Task: estimate the ML-r²SCAN result for Ga3Fe2Co4Te3Pd4 (No. 139).
Answer: reflectivity at 633 nm 57.1 %

Task: estimate the ML-r²SCAN result for Sn5Ge2Sb3Ir4Rh6 (No. 187).
Answer: reflectivity at 633 nm 51.8 %

Q: What does ML-r²SCAN give for Ni9Mn2As (No. 123)?
A: The reflectivity at 633 nm is 61.4 %.

Task: estimate the ML-r²SCAN result for CaCoCuAl (F-43m).
Answer: reflectivity at 633 nm 63.8 %